amorphous ZrO2 with an In3Fe metal gate by ML-r²SCAN (remark: a learned potential made the glass; this method failed a lab check) → effective workfunction Φ_eff 4.05 eV
amorphous HfO2 with a crystalline W3Cd metal gate by ML-r²SCAN (remark: a learned potential made the glass; this method failed a lab check) → effective workfunction Φ_eff 3.95 eV
Al3Os on amorphous HfO2 by ML-r²SCAN (remark: a learned potential made the glass; this method failed a lab check) → effective workfunction Φ_eff 3.51 eV
amorphous Al2O3 with a Zr3V metal gate by ML-r²SCAN (remark: a learned potential made the glass; this method failed a lab check) → effective workfunction Φ_eff 3.65 eV
amorphous HfO2 with a LaNi metal gate by ML-r²SCAN (remark: a learned potential made the glass; this method failed a lab check) → effective workfunction Φ_eff 3.33 eV
amorphous ZrO2 with a BaPt metal gate by ML-r²SCAN (remark: a learned potential made the glass; this method failed a lab check) → effective workfunction Φ_eff 3.57 eV
amorphous HfO2 with a largely disordered Al3Ir metal gate, with 7 interfacial O atoms per nm² by ML-r²SCAN (remark: a learned potential made the glass; this method failed a lab check) → effective workfunction Φ_eff 3.50 eV
largely disordered Hf3Pb on amorphous Al2O3 with 4.5 O/nm² between them by ML-r²SCAN (remark: a learned potential made the glass; this method failed a lab check) → effective workfunction Φ_eff 3.65 eV
amorphous HfO2 with a largely disordered Au3Ir metal gate by ML-r²SCAN (remark: a learned potential made the glass; this method failed a lab check) → effective workfunction Φ_eff 5.09 eV
amorphous HfSiO4 with a crystalline Ag3Pt metal gate, with 7 interfacial O atoms per nm² by ML-r²SCAN (remark: a learned potential made the glass; this method failed a lab check) → effective workfunction Φ_eff 6.41 eV
amorphous HfSiO4 with a CrV metal gate by ML-r²SCAN (remark: a learned potential made the glass; this method failed a lab check) → effective workfunction Φ_eff 4.12 eV
amorphous ZrO2 with a crystalline SbTaC2 metal gate, with 4.5 interfacial O atoms per nm² by ML-r²SCAN (remark: a learned potential made the glass; this method failed a lab check) → effective workfunction Φ_eff 3.97 eV
amorphous SiO2 with a TlOs metal gate by ML-r²SCAN (remark: a learned potential made the glass; this method failed a lab check) → effective workfunction Φ_eff 3.74 eV
amorphous HfSiO4 with a crystalline HfYN2 metal gate by ML-r²SCAN (remark: a learned potential made the glass; this method failed a lab check) → effective workfunction Φ_eff 3.95 eV
amorphous HfSiO4 with a crystalline MoSnN2 metal gate, with 2 interfacial O atoms per nm² by ML-r²SCAN (remark: a learned potential made the glass; this method failed a lab check) → effective workfunction Φ_eff 4.66 eV
amorphous HfO2 with a Ga3Pd metal gate by ML-r²SCAN (remark: a learned potential made the glass; this method failed a lab check) → effective workfunction Φ_eff 3.88 eV
HfTl on amorphous ZrO2 with 4.5 O/nm² between them by ML-r²SCAN (remark: a learned potential made the glass; this method failed a lab check) → effective workfunction Φ_eff 3.67 eV
amorphous SiO2 with a crystalline TaWN2 metal gate by ML-r²SCAN (remark: a learned potential made the glass; this method failed a lab check) → effective workfunction Φ_eff 4.77 eV
amorphous ZrO2 with a NbZr metal gate, with 4.5 interfacial O atoms per nm² by ML-r²SCAN (remark: a learned potential made the glass; this method failed a lab check) → effective workfunction Φ_eff 3.67 eV
RuTa on amorphous Al2O3 with 2 O/nm² between them by ML-r²SCAN (remark: a learned potential made the glass; this method failed a lab check) → effective workfunction Φ_eff 4.24 eV
amorphous Al2O3 with a crystalline Ta3NbC4 metal gate, with 2 interfacial O atoms per nm² by ML-r²SCAN (remark: a learned potential made the glass; this method failed a lab check) → effective workfunction Φ_eff 4.89 eV
amorphous ZrO2 with a Si3Nb metal gate by ML-r²SCAN (remark: a learned potential made the glass; this method failed a lab check) → effective workfunction Φ_eff 3.92 eV
V on amorphous HfSiO4 by ML-r²SCAN (remark: a learned potential made the glass; this method failed a lab check) → effective workfunction Φ_eff 4.08 eV
amorphous Al2O3 with a crystalline Hf3WC4 metal gate by ML-r²SCAN (remark: a learned potential made the glass; this method failed a lab check) → effective workfunction Φ_eff 3.80 eV
crystalline Al3MoC4 on amorphous Al2O3 by ML-r²SCAN (remark: a learned potential made the glass; this method failed a lab check) → effective workfunction Φ_eff 3.62 eV
amorphous HfO2 with a crystalline CuIr metal gate, with 7 interfacial O atoms per nm² by ML-r²SCAN (remark: a learned potential made the glass; this method failed a lab check) → effective workfunction Φ_eff 5.99 eV
amorphous Al2O3 with a crystalline Ta3HfC4 metal gate by ML-r²SCAN (remark: a learned potential made the glass; this method failed a lab check) → effective workfunction Φ_eff 3.79 eV
CuGa on amorphous Al2O3 by ML-r²SCAN (remark: a learned potential made the glass; this method failed a lab check) → effective workfunction Φ_eff 4.04 eV
crystalline Mo3NbC4 on amorphous Al2O3 by ML-r²SCAN (remark: a learned potential made the glass; this method failed a lab check) → effective workfunction Φ_eff 4.18 eV
amorphous HfO2 with an OsNb metal gate by ML-r²SCAN (remark: a learned potential made the glass; this method failed a lab check) → effective workfunction Φ_eff 3.89 eV
amorphous HfO2 with a TiIr metal gate by ML-r²SCAN (remark: a learned potential made the glass; this method failed a lab check) → effective workfunction Φ_eff 3.88 eV
LaNb on amorphous ZrO2 by ML-r²SCAN (remark: a learned potential made the glass; this method failed a lab check) → effective workfunction Φ_eff 3.57 eV